Surrogate-model predictions

According to ML-estimated HSE, Bi on Si's site next to a vacancy of Si in 4H-SiC in P63mc has a binding energy for Bi_Si[-] + V_Si[2-] → (Bi_Si-V_Si)[3-] (> 0 is attractive) of 1.59 eV.